Surrogate-model predictions for real and hypothetical materials (not first-principles results):

Compound & Method & Remark & Rigid work of separation [J m-2] \\
\hline
crystalline Ta3Pb on amorphous ZrO2 & ML-DFT (r2SCAN) & a learned potential made the glass & 2.6 \\
largely disordered Zr$_3$Cr/a-Al$_2$O$_3$, interfacial oxygen 4.5 nm⁻² & ML-DFT (r2SCAN) & a learned potential made the glass & 3.0 \\
Mg3Re on amorphous HfO2 & ML-DFT (r2SCAN) & a learned potential made the glass & 2.0 \\
Mo$_3$Mg/a-HfO$_2$ & ML-DFT (r2SCAN) & a learned potential made the glass & 2.3 \\